# Values estimated by a neural network for known or invented materials (not calculations)

When the (112) PdRh3Si2 surface in Pmc2_1, orthorhombic is calculated with an ML model of the study of adsorption in HSE06+D4 (starting from r2SCAN's structures), the adsorption energy of O by HSE06+D4 is 0.08 eV. We ran ML-r2SCAN on IrRbTe in Pbca, orthorhombic and found that its bulk modulus is 37.5 GPa. We ran ML-HSE06 on SrGeV2O8 in C2/m, monoclinic and found that its electronic permittivity is 3.40. We ran ML-r2SCAN+rVV10 on a dilute solid solution of indium in Sb in R-3m, rhombohedral and found that its heat of solution from its element is 0.12 eV. We ran ML-r2SCAN+rVV10 on Li(110) [Im-3m] on top of PdF4(010) [Fdd2] (remark: this method failed a lab check) and found that its work of separation is 6.43 J/m². We ran ML-r2SCAN on the (01-12) surface of Ba2Ac2ZnW2O12 in R-3 (from the bulk band edges) and found that its ionization energy is 5.26 eV. When CrNiK2F7 in Imma, orthorhombic is calculated with ML-r2SCAN+U and HSE06, the electronic permittivity is 2.17. We ran ML-r2SCAN with HSE06 band edges on BAs(001) covered by TiSb2 (remark: this method failed a lab check) and found that its electron barrier is 1.13 eV. We ran ML-r2SCAN+rVV10 on SrCaSn(100) [Pnma] on top of CuGaTe2(110) [I-42d] (remark: this method failed a lab check) and found that its work of separation is 1.12 J/m². When AuSn(10-10) [P6_3/mmc] on top of SiO2(01-11) [P3_221] is calculated with ML-r2SCAN+rVV10 (remark: this method failed a lab check), the work of separation is 0.80 J/m². When the (210) AgNb4Si surface in P4/mcc, tetragonal is calculated with ML-r2SCAN, the surface energy is 2.27 J/m². We ran ML-r2SCAN+rVV10 on ThIr5(10-10) [P6/mmm] on top of BaNb4O6(001) [P4/mmm] (remark: this method failed a lab check) and found that its work of separation is 2.42 J/m². When the Ru(0001)/Si-terminated Mo5Si3(110) interface is calculated with ML-r2SCAN+rVV10 (remark: this method failed a lab check), the work of separation is 4.41 J/m². We ran ML-r2SCAN on the (210) SnPtCe surface in Pnma, orthorhombic and found that its surface energy is 1.04 J/m². When H7C4NO in P-1, triclinic is calculated with ML-r2SCAN, the bulk modulus is 12.2 GPa. When the (010) Co15MoGe16Si31H surface in P1, triclinic is calculated with ML-r2SCAN, the surface energy is 1.41 J/m².